Estimated by a model fitted to DFT

Formula & Case & Functional & Migration enthalpy [eV] \\
\hline
HfO2 & interstitial Si atom with charge -2, polar orthorhombic & surrogate HSE06 & 1.1 \\